Crystal, Space group, Functional, Result
rhombohedral ZnTe7PdW, No. 160, ML-r²SCAN+rVV10, CIELAB lightness 79.1
Mn3Zn14Cr3, Cm, ML-r2SCAN, opaque-surface solar absorptance α_sol 37.8 %